Estimates, from a fitted model

For each compound: ML-estimated Debye characteristic temperature [K]; ML-estimated coefficient of linear thermal expansion [10⁻⁶/K]; ML-estimated energy of formation [eV/at.]; ML-estimated room-temperature thermal conductivity [W/(m K)]
CeNi6GeB2, 381 11.1 -0.47 10
La0.8Ce0.2B6, 718 5.9 -0.55 67
SmMn2, 251 14.8 -0.07 2.9
Dy2Fe2Ge2C, 334 11.5 -0.62 2.3
NiCuSe2, 239 12.2 -0.29 9
La3Pt4Ga13, 274 14.3 -0.73 19
CaAgO, 322 16.5 -1.79 3.2
Si0.98Sn0.02, 593 2.8 -0.04 45
SrSn3, 196 19.5 -0.49 13
PTaPt, 300 8.0 -0.75 7.0
Mn4Nd3Pt3, 198 11.9 -0.70 3.7
PrFe4B, 376 10.5 -0.16 12
Sr2NbBO6, 433 9.1 -3.14 2.3
NiAsTe, 286 12.5 -0.28 23
PrGe2Mo2C, 351 8.8 -0.44 12
SrCrSb, 221 14.8 -0.65 3.3